Surrogate-model predictions

At the ML-estimated r²SCAN+rVV10 level, CuZn(110) deposited on MgGa2O4(001) (remark: this method failed a lab check: a work of adhesion's change between two substrates) shows a work of separation of 0.65 J/m². According to ML-estimated r²SCAN+rVV10, the NbAs(001) [I41md]/CrB4(101) [Pnnm] interface has a work of separation of 4.33 J/m². At the ML-estimated r²SCAN+rVV10 level, I4/mmm NbGa3(001) on P-3m1 Rb2PtC2(10-10) (remark: this method failed a lab check: work of separation) shows a work of separation of 0.45 J/m². At the ML-estimated r²SCAN+rVV10 level, Pm-3m ThTe(110) on R-3m B13C2(01-15) shows a work of separation of 3.05 J/m². At the ML-estimated r²SCAN+rVV10 level, Pm-3m NdZn(110) on Pm-3m SrMnO3(100) (remark: this method failed a lab check: work of separation) shows a work of separation of 3.33 J/m². At the ML-estimated r²SCAN+rVV10 level, Pm-3m VIr3(100) on P6/mmm TiB2(10-12) shows a work of separation of 5.45 J/m². According to ML-estimated r²SCAN+rVV10, K(110) on BaO(001) (rock salt structure) (remark: this method failed a lab check: a work of adhesion's change between two substrates) has a work of separation of 0.24 J/m². According to ML-estimated r²SCAN+rVV10, the HfN(100) [Fm-3m]/Ta3B2(100) [P4/mbm] interface has a work of separation of 4.09 J/m².